Machine-learning estimates, not calculations

We ran ML-HSE06 on the nearest-neighbour pair of an extra Fe atom between lattice sites and N occupying one O site in monoclinic HfO2 (P21/c) and found that its energy lowering upon pairing, N_O(+3) + Fe_i(+3) → N_O–Fe_i(+6) is -1.18 eV.